Approximate values from a learned model

We ran ML-r2SCAN on Sc4RhCu2Zn in R-3m and found that its interband ε2 (0.5 eV) is 81. We ran ML-r2SCAN on Gd$_{7}$Ir$_{2}$Ga$_{2}$ intermetallic in No. 44 and found that its interband ε2 (0.5 eV) is 58. We ran ML-r2SCAN on Mg4Ga2Ni9Sn2 in P3121 and found that its interband ε2 (0.5 eV) is 75. We ran ML-r2SCAN on SrIr$_{2}$ intermetallic in No. 194 and found that its interband ε2 (0.5 eV) is 49. When MoCrIrSi (molybdenum chromium iridium silicide) in No. 216 is calculated with ML-r2SCAN, the interband ε2 (0.5 eV) is 22.7. When BaIrGaIn intermetallic in No. 129 is calculated with ML-r²SCAN+rVV10, the interband ε2 (0.5 eV) is 24.6. We ran ML-r2SCAN on MoMn$_{2}$B$_{6}$ (molybdenum manganese boride) in No. 71 and found that its interband ε2 (0.5 eV) is 43.2. We ran ML-r2SCAN on HfZr$_{2}$GaP (hafnium zirconium gallium phosphide) in No. 25 and found that its interband ε2 (0.5 eV) is 43.3.